Approximate values from a learned model for possibly hypothetical materials.

ML-r²SCAN predicts that cubic Zr4Te2O (#227) has an energy of cohesion of 5.55 eV atom⁻¹. ML-r2SCAN+rVV10 gives triclinic Ca2Sb3(BF4)4F9 (#1) an energy of cohesion of 4.87 eV atom⁻¹. ML-r²SCAN predicts that Ca6Ni5Al2Si11O36 (P1) has an energy of cohesion of 6.15 eV atom⁻¹. ML-r2SCAN+rVV10 predicts that ScZr2In (P4/mmm) has an energy of cohesion of 4.99 eV atom⁻¹. ML-r²SCAN gives rhombohedral Ge2PtCu3 (#166) an energy of cohesion of 4.23 eV atom⁻¹. ML-r²SCAN gives orthorhombic Ni14RhCu (#38) an energy of cohesion of 4.62 eV atom⁻¹. ML-r²SCAN gives orthorhombic Ga8Si15Pd16 (#18) an energy of cohesion of 4.49 eV atom⁻¹. ML-r2SCAN+rVV10 predicts that orthorhombic NiMnV4O12 (#36) has an energy of cohesion of 5.75 eV atom⁻¹. ML-r2SCAN+rVV10 predicts that monoclinic Rb2SiSeS2 (#12) has an energy of cohesion of 3.80 eV atom⁻¹. ML-r²SCAN gives MgWO3 (P2/c) an energy of cohesion of 5.99 eV atom⁻¹. ML-r2SCAN+rVV10 gives triclinic C11H11NO3 (#2) an energy of cohesion of 5.03 eV atom⁻¹. ML-r²SCAN gives rhombohedral LiLu2AgTe4 (#166) an energy of cohesion of 3.98 eV atom⁻¹. ML-r²SCAN gives tetragonal CeCo4Pd4 (#142) an energy of cohesion of 4.56 eV atom⁻¹. ML-r²SCAN gives trigonal VCr3As4 (#156) an energy of cohesion of 3.77 eV atom⁻¹. ML-r2SCAN+rVV10 gives tetragonal C14H12N4 (#114) an energy of cohesion of 5.12 eV atom⁻¹. ML-r²SCAN predicts that monoclinic Sr3YPt (#10) has an energy of cohesion of 3.44 eV atom⁻¹. ML-r²SCAN predicts that Cs4CdO4 (C2/m) has an energy of cohesion of 2.82 eV atom⁻¹. ML-r²SCAN gives triclinic BaHf(PO4)2 (#2) an energy of cohesion of 6.25 eV atom⁻¹. ML-r2SCAN+rVV10 gives monoclinic CuAlGeAs3 (#5) an energy of cohesion of 3.71 eV atom⁻¹. ML-r2SCAN+rVV10 predicts that rhombohedral RbNa2LaAt6 (#146) has an energy of cohesion of 3.04 eV atom⁻¹. ML-r²SCAN gives tetragonal TiRu3Rh12 (#123) an energy of cohesion of 5.73 eV atom⁻¹. ML-r²SCAN gives orthorhombic CaNdAlO4 (#65) an energy of cohesion of 6.48 eV atom⁻¹. ML-r2SCAN+rVV10 gives Zn3In8Ag21 (P63/mmc) an energy of cohesion of 2.90 eV atom⁻¹. ML-r²SCAN predicts that GaCo2Ge2Pd (Pnma) has an energy of cohesion of 4.20 eV atom⁻¹.